compound & space group & method & reflectance at 450 nm [%] \\
\hline
Ni7Cu2Ge & I4/mmm & ML-r2SCAN meta-GGA & 58 \\
Nb$_2$Fe$_5$SiB$_2$ & P4/mbm, No. 127 & ML-r2SCAN meta-GGA & 54 \\
Sc$_7$ZnNi$_5$As$_3$Se$_9$ & Pmmm, No. 47 & ML-r2SCAN+rVV10 & 37 \\
Mg3Cu7Si4 & C2/m & ML-r2SCAN meta-GGA & 56 \\
BaNiFeSb2 & I4/mmm & ML-r2SCAN+rVV10 & 36 \\
BaPd$_4$Zn$_8$ & Pm, No. 6 & ML-r2SCAN meta-GGA & 55 \\
ZnAg$_5$GeMo$_3$ & R3m, No. 160 & ML-r2SCAN meta-GGA & 58 \\
η-Mo$_3$Ni$_3$C & - & ML-r2SCAN meta-GGA & 59 \\